Machine-learning estimates, not calculations

YbHg(111)/ScAuSn(110) interface by ML-predicted r2SCAN+rVV10 (remark: this method failed a lab check: work of separation) => work of separation (WoS) 2.03 J/m2